Every entry in this file is a machine-learned estimate of what the listed functional would return, not a calculated or measured result. Some random noise has been added.

Our ML-estimated r2SCAN estimate of the relaxed separation work for Bi(0001) in contact with Ti-ended aluminium diboride-type TiB2(0001) across an interface containing N at 1.29 monolayer coverage (remark: not checked against measurements) is 0.6 J/m2.
For the dopant segregation energy (positive if the dopant prefers the semiconductor interior to every interface site) for interstitial Au placed at the Zr5Ge3 (Mn5Si3 type)-on-Si(110) interface (remark: an idealized interface), the ML-estimated r2SCAN value is -3.0 eV.
Next is interstitial F placed at the Ta2B (relaxed from COD 1511330)-on-Si(001) interface (remark: an idealized interface), where ML-estimated r2SCAN puts the bulk-to-interface segregation energy at about -0.6 eV.
If ML-estimated HSE06 is used for one Ru atom in place of a host Ge atom paired with the Ru_i defect at nearest-neighbour distance in germanium (remark: all defects neutral), the resulting defect-defect binding energy is 1.2 eV.
Question: For an overlayer of Au(001) on CrB-type TaB(101) with H at a coverage of 1 ML at the buried interface (remark: not checked against measurements), what is the interfacial work of separation (both surfaces relaxed, impurity retained by the one that binds it more strongly) in ML-estimated r2SCAN? Answer: 1.26 J/m².
